Estimated by a model fitted to DFT

Q: What does ML-HSE06 hybrid DFT give for Nb on Zr's site next to interstitial Be in monoclinic ZrO2 [P21/c] (remark: shallow levels aren't counted)?
A: The (+3/+2) defect level above the top of the valence band is 3.38 eV.

Q: What does ML-HSE06 hybrid DFT give for a pair made of an As substitutional on Si and a P substitutional on O (AsSi–PO) in α-quartz silicon dioxide [P3₂21]?
A: The association energy for neutral pair from neutral constituents (energy cost of separating the pair) is 3.64 eV.

Q: What does ML-estimated HSE06 hybrid DFT give for a pair made of a Mo substitutional on Y and a Ni substitutional on Y (MoY–NiY) in cubic yttria (remark: shallow levels aren't counted)?
A: The (+1/0) defect level above the top of the valence band is 2.84 eV.

Task: estimate the estimated r2SCAN meta-GGA result for Cu migration by the interstitial mechanism in MgO [Fm-3m] (rock-salt, charge -1).
Answer: migration barrier 0.87 eV

Task: estimate the ML-estimated HSE06 hybrid DFT result for Ca on Hf's site next to interstitial N in monoclinic HfO2 [P21/c].
Answer: association energy for Ca_Hf⁰ + Nᵢ⁺³ ⇌ (Ca_Hf–Nᵢ)⁺³ (energy cost of separating the pair) 1.04 eV

Q: What does estimated HSE06 hybrid DFT give for As on Si's site next to F on Si's site in zinc-blende SiGe [F-43m] (an ordered alloy)?
A: The association energy for As_Si⁺¹ + F_Si⁻¹ + e⁻ ⇌ (As_Si–F_Si)⁻¹ (energy cost of separating the pair) is 0.83 eV.

Q: What does ML-HSE06 hybrid DFT give for a pair made of substitutional Lu and substitutional Sb (LuSi–SbSi) in silicon (remark: shallow levels aren't counted)?
A: The (+1/0) defect level above the top of the valence band is 0.2 eV.

Q: What does ML-HSE06 hybrid DFT give for Al on In's site next to Sr on Zn's site in InGaZnO4 [P2/m] (an ordered alloy)?
A: The association energy for Al_In⁰ + Sr_Zn⁺¹ ⇌ (Al_In–Sr_Zn)⁺¹ (energy cost of separating the pair) is 0.42 eV.

Task: estimate the estimated HSE06 hybrid DFT result for a pair made of a N substitutional on O and a S substitutional on O (NO–SO) in α-quartz germania [P3₁21].
Answer: association energy for neutral pair from neutral constituents (energy cost of separating the pair) 0.39 eV

Task: estimate the ML-estimated HSE06 hybrid DFT result for a pair made of a Ti substitutional on Zn and an interstitial H atom (Ti_Zn–Hᵢ) in zinc(II) oxide.
Answer: association energy for neutral pair from neutral constituents (energy cost of separating the pair) -0.34 eV

Q: What does estimated HSE06 hybrid DFT give for a pair made of a Si substitutional on Ti and an interstitial Cu atom (Si_Ti–Cuᵢ) in anatase titania [I4₁/amd]?
A: The association energy for neutral pair from neutral constituents (energy cost of separating the pair) is 0.35 eV.

Q: What does surrogate HSE06 hybrid DFT give for Mg on La's site next to interstitial N in hexagonal La2O3 [P-3m1]?
A: The association energy for neutral pair from neutral constituents (energy cost of separating the pair) is 2.53 eV.

Q: What does ML-estimated HSE06 hybrid DFT give for In on Zr's site next to interstitial O in HfZrO4 [Pc] (an ordered alloy)?
A: The association energy for In_Zr⁰ + Oᵢ⁺² ⇌ (In_Zr–Oᵢ)⁺² (energy cost of separating the pair) is 0.64 eV.

Q: What does ML-HSE06 hybrid DFT give for a pair made of an O substitutional on N and an interstitial Be atom (O_N–Beᵢ) in β-silicon nitride?
A: The association energy for O_N⁺¹ + Beᵢ⁰ ⇌ (O_N–Beᵢ)⁺¹ (energy cost of separating the pair) is 1.49 eV.

Task: estimate the estimated r2SCAN meta-GGA result for N-vacancy-assisted migration of N-site Be in zirconium mononitride [Fm3̄m] (rock-salt).
Answer: migration barrier 3.7 eV

Task: estimate the estimated HSE06 hybrid DFT result for Y on Al's site next to interstitial Cr in α-Al2O3 [R-3c].
Answer: association energy for Y_Al⁰ + Crᵢ⁻¹ ⇌ (Y_Al–Crᵢ)⁻¹ (energy cost of separating the pair) 0.69 eV

Task: estimate the surrogate r2SCAN meta-GGA result for As interstitial migration in silicon carbide [F4̄3m] (3C, charge state +2).
Answer: migration barrier 2.54 eV

Task: estimate the ML-predicted HSE06 hybrid DFT result for B on Al's site next to a vacancy of As in zinc-blende AlAs [F-43m] (remark: shallow levels aren't counted).
Answer: (0/-1) defect level below the bottom of the conduction band 0.58 eV

Q: What does surrogate HSE06 hybrid DFT give for a pair made of substitutional Sc and an interstitial N atom (Sc_C–Nᵢ) in carbon [Fd3̄m] (remark: shallow levels aren't counted)?
A: The (-1/-2) defect level above the top of the valence band is 4.5 eV.

Task: estimate the estimated HSE06 hybrid DFT result for Fe on Al's site next to Na on Al's site in wurtzite AlN [P63mc].
Answer: association energy for Fe_Al⁰ + Na_Al⁰ ⇌ (Fe_Al–Na_Al)⁰ (energy cost of separating the pair) 0.5 eV

Task: estimate the surrogate HSE06 hybrid DFT result for a pair made of a Se substitutional on P and an interstitial C atom (Se_P–Cᵢ) in indium(III) phosphide.
Answer: association energy for neutral pair from neutral constituents (energy cost of separating the pair) 0.68 eV

Task: estimate the ML-estimated HSE06 hybrid DFT result for a pair made of a Na substitutional on In and a Sc substitutional on In (NaIn–ScIn) in bixbyite indium(III) oxide [Ia3̄].
Answer: association energy for Na_In⁰ + Sc_In⁰ ⇌ (Na_In–Sc_In)⁰ (energy cost of separating the pair) 0.51 eV

Task: estimate the surrogate r2SCAN meta-GGA result for Fe migration by the interstitial mechanism in Ga2O3 [C2/m] (β-phase, charge +4).
Answer: migration barrier 0.87 eV

Q: What does ML-estimated HSE06 hybrid DFT give for a pair made of an interstitial Cr atom and an interstitial H atom (Crᵢ–Hᵢ) in germanium?
A: The association energy for Crᵢ⁺¹ + Hᵢ⁻¹ ⇌ (Crᵢ–Hᵢ)⁰ (energy cost of separating the pair) is 1.43 eV.